Estimated by a model fitted to DFT

With surrogate HSE06, we obtain for Ga on C's site next to interstitial F in 3C-SiC (F-43m) (remark: shallow levels aren't counted) a transition level above valence band (-1/-2) of 1.98 eV.
Calculations on the O–Te complex (O_i–Te_O) in cubic Y2O3 with ML-predicted HSE06 (remark: shallow levels aren't counted) yield a transition level above valence band (+2/0) of 1.97 eV.
With ML-estimated HSE06, we obtain for the K–vacancy complex (K_i–V_Hf) in zircon-type HfSiO4 (remark: shallow levels aren't counted) a transition level above valence band (+1/-1) of 1.29 eV.
With ML-HSE06, we obtain for a vacancy of Zr next to interstitial F in monoclinic ZrO2 (P21/c) (remark: shallow levels aren't counted) a transition level above valence band (-1/-3) of 2.12 eV.
Calculations on Si on N's site next to Y on Ga's site in wurtzite GaN (P63mc) with ML-estimated HSE06 (remark: shallow levels aren't counted) yield a transition level above valence band (+5/+4) of 0.13 eV.
Calculations on the Na–Be complex (Na_Al–Be_Al) in sapphire (Al2O3) with ML-HSE06 (remark: shallow levels aren't counted) yield a transition level above valence band (+1/0) of 0.89 eV.
With ML-estimated HSE06, we obtain for Y on Hf's site next to interstitial Ni in HfO2 (Pca21) (remark: shallow levels aren't counted) a transition level above valence band (-2/-3) of 5.5 eV.
Calculations on interstitial Li next to interstitial Ni in MgO (Fm-3m) with ML-estimated HSE06 (remark: shallow levels aren't counted) yield a transition level above valence band (+2/+1) of 3.61 eV.
With ML-estimated HSE06, we obtain for the Sr–Cu complex (Sr_In–Cu_In) in InP (remark: shallow levels aren't counted) a transition level above valence band (0/-1) of 0.25 eV.